ML estimates for real and hypothetical materials (not simulated directly).

a-As0.39Sb0.27Te0.19S0.15
functional: an ML model of a learned potential
density: 5.14 g/cm³

In0.4375Ga0.5625As0.5625P0.4375–In0.3125Ga0.6875As0.125P0.875 heterointerface on a (001) GaAs substrate
functional: ML-HSE06+SOC
remark: this method failed a lab check
electron barrier from the first layer into the second: 0.31 eV